# Machine-learning estimates for materials that may not exist (not calculations)

When CdAsH10C10S6N (C2/c) is calculated with ML-r2SCAN+rVV10, the energy of the next conduction band above the lowest one is 0.0 eV.